Surrogate-model predictions

| Formula | Space group | Case | Functional | Result |
|---|---|---|---|---|
| 4H-SiC | - | 1NN complex of one F atom in place of a host Si atom with the Co-on-C substitution | ML-estimated HSE06 | binding energy evaluated at the conduction band's bottom 2.84 eV |
| HfO2 | P21/c | Ti migration by the interstitial mechanism, monoclinic, charge +1 | ML-predicted r2SCAN | migration energy 2.7 eV |